Machine-learning estimates, not calculations

compound; theory; work of separation [J/m²]
AlP(110) [F-43m] deposited on GaSb(110) [F-43m]; surrogate r2SCAN+rVV10; 0.74